Machine-learning estimates, not calculations

{"formula": "Os(0001) on top of MgWO₄(−111)", "xc": "ML-estimated r2SCAN+rVV10", "remark": "this method failed a lab check: a work of adhesion's change between two substrates", "work of separation [J m-2]": 1.43}
{"formula": "YRh₂(111) on Tc(10-11)", "xc": "ML-estimated r2SCAN+rVV10", "work of separation [J m-2]": 3.92}